Li4MgZnSi2S4O4 (space group P2) / ML-r2SCAN / valence-band hole effective mass: 2.37 mₑ
KZn2HAs2O8 (space group Cmce, No. 64) / ML-r2SCAN / valence-band hole effective mass: 5.5 mₑ
C10H10I4OS (space group P-1, No. 2) / ML-r2SCAN+rVV10 / average electron effective mass: 3.2 mₑ
Rb3Bi2NdSe6 (space group C2/m) / ML-HSE06 (remark: 4f levels left out) / predicted E_gap: 2.59 eV
Cu5Ni7 (space group I4mm), (110) surface / ML-BEEF-vdW, on RPBE's structures / energy of adsorption E_ad of hydrogen at the BEEF-vdW level: -0.41 eV
Hf3Mg10ZrRh6 (space group P3m1, No. 156) / ML-r2SCAN / bulk modulus: 98 GPa
SrGaS3 (space group Pbca, No. 61), temperature: 300 / ML-r2SCAN / average lattice thermal conductivity κ_L at room temperature without isotope scattering (Boltzmann transport equation, r2SCAN): 1.43 W/mK
Be4As2S (space group P42/nmc, No. 137) / ML-r2SCAN+rVV10 / average electron effective mass: 0.34 mₑ